formula	space group	case	functional	defect formation energy [eV]
La7Nb16N32	Pm	neutral Nb vacancy, Nb-rich	ML-r²SCAN	3.29